Estimates, from a fitted model

compound | ML-estimated lattice thermal conductivity [W/(m K)]
MgHf(NSb)2 [F-43m]: 4.21
BiTe3Sn: 0.58
SrMg2P2 (strontium magnesium phosphide): 6.4
intermetallic SrCd2Bi2: 1.10
Ca2CoSb2 (calcium cobalt antimonide): 2.21
Pb0.35Al0.35In0.3Te0.9Bi0.1: 0.53
V0.7Nb0.3O2 (vanadium niobium oxide): 5.7
B6ErSn6: 6.2
Tm2Ag2SnTe6 (thulium silver tin telluride): 0.58
intermetallic GaNbRu2: 6.4
BiSeCl (bismuth selenochloride): 1.23
CaBi2Te (calcium bismuth telluride): 1.12
Sc6S2Ni: 5.6
Ag0.0098Cu0.0002Bi2S3 (silver copper bismuth sulfide): 1.02
CdAgAs (cadmium silver arsenide): 0.84
BeAs2Si: 78